The (011) surface of BNO4 in P212121 (from the bulk band edges) was studied in ML-HSE06, where its ionization energy equals 10.00 eV. Within ML-HSE06, the (101̄) surface plane of Ca3 In3 N5 in P1̄ (from the bulk band edges) is found to have an ionization energy of 3.93 eV. Within ML-r²SCAN, the (011̄3) surface plane of Mo2 Na1 O8 Sc1 in P3̄m1 (from the bulk band edges) is found to have an ionization energy of 8.47 eV. The (331̄) surface plane of Ag1 O6 Te1 V1 in Cc (from the bulk band edges) was studied in ML-r2SCAN+U, where its ionization energy equals 7.01 eV. Within ML-HSE06, the (100) surface plane of As2 Be1 Ge1 in Pna2₁ (from the bulk band edges) is found to have an ionization energy of 5.22 eV. The (001) surface plane of Ga1 Mg4 Nb1 O8 in P2₁/c (from the bulk band edges) was studied in ML-r²SCAN, where its ionization energy equals 6.86 eV. Within ML-HSE06, the (011̄2) surface plane of cobalt metagermanate in R3̄ (from the bulk band edges) is found to have an ionization energy of 6.94 eV. The (110) surface plane of La1 O6 Pb1 V1 in P4₂nm (from the bulk band edges) was studied in ML-r2SCAN+U, where its ionization energy equals 6.76 eV. Within ML-r²SCAN, the (001) surface plane of Li2 Mn1 Nb2 O5 in P2₁/c (from the bulk band edges) is found to have an ionization energy of 2.50 eV. Within ML-HSE06, the (010) surface plane of F2 K4 O1 in Pbam (from the bulk band edges) is found to have an ionization energy of 2.68 eV. Within ML-HSE06, the (101̄) surface plane of X1-LSO (from the bulk band edges) is found to have an ionization energy of 7.86 eV. The (110) surface of Ca4SiO2 in I4/mmm (from the bulk band edges) was studied in ML-HSE06, where its ionization energy equals 1.98 eV. The (001) surface plane of Pt₂W₂O₆·2H₂O in Pnma (from the bulk band edges) was studied in ML-HSE06, where its ionization energy equals 6.68 eV. The (11̄1) surface plane of Cl7 Cs1 Ti2 in P1̄ (from the bulk band edges) was studied in ML-r2SCAN+U, where its ionization energy equals 5.96 eV. The (010) surface plane of As3 Fe1 O9 in Cc (from the bulk band edges) was studied in ML-HSE06, where its ionization energy equals 10.52 eV. Within ML-r2SCAN+rVV10, the (111) surface plane of Ba2 Li1 Pa1 S5 in Cmc2₁ (from the bulk band edges) is found to have an ionization energy of 5.29 eV. The (0001) surface plane of La1 O12 Sb5 in R3̄m (from the bulk band edges) was studied in ML-HSE06, where its ionization energy equals 6.74 eV. Within ML-HSE06, the (101) surface plane of Ba1 Bi1 La1 O4 in Pnma (from the bulk band edges) is found to have an ionization energy of 5.18 eV. The (111) surface plane of rocksalt lithium fluoride (from the bulk band edges) was studied in ML-r²SCAN, where its ionization energy equals 8.17 eV. The (110) surface plane of In1 La3 O6 in Cmc2₁ (from the bulk band edges) was studied in ML-r²SCAN, where its ionization energy equals 5.22 eV. The (001) surface plane of Ba1 Mg1 Se4 Ti1 in P2₁/m (from the bulk band edges) was studied in ML-r2SCAN+rVV10, where its ionization energy equals 3.99 eV. Within ML-HSE06, the (10-11) surface of LiB9N in R-3m (from the bulk band edges) is found to have an ionization energy of 5.45 eV. The (0001) surface of CuMn4S5 in P3m1 (from the bulk band edges) was studied in ML-r²SCAN, where its ionization energy equals 5.75 eV. Within ML-HSE06, the (011̄2) surface plane of Al3 As3 Cd1 Se1 in R3m (from the bulk band edges) is found to have an ionization energy of 5.86 eV. The (010) surface plane of In1 La2 N3 in C2/c (from the bulk band edges) was studied in ML-HSE06, where its ionization energy equals 3.07 eV. The (101) surface of NaAlBr4 in I41/a (from the bulk band edges) was studied in ML-HSE06, where its ionization energy equals 7.86 eV. Within ML-r²SCAN, the (120) surface plane of La1 Nb1 O6 Ti1 in Pna2₁ (from the bulk band edges) is found to have an ionization energy of 6.84 eV. Within ML-HSE06, the (001) surface plane of Ca1 Cu2 Se4 Sn1 in I4̄2m (from the bulk band edges) is found to have an ionization energy of 5.68 eV. The (111̄) surface plane of As1 O2 Tl1 in P1 (from the bulk band edges) was studied in ML-r²SCAN, where its ionization energy equals 5.22 eV. Within ML-HSE06, the (010) surface plane of yttrium niobate in C2/c (from the bulk band edges) is found to have an ionization energy of 8.45 eV. The (100) surface plane of O13 Ti4 V2 in C2/c (from the bulk band edges) was studied in ML-r2SCAN+rVV10, where its ionization energy equals 7.86 eV. Within ML-r2SCAN+rVV10, the (101̄1) surface plane of Rb1 S2 Sb1 in R3̄m (from the bulk band edges) is found to have an ionization energy of 3.77 eV.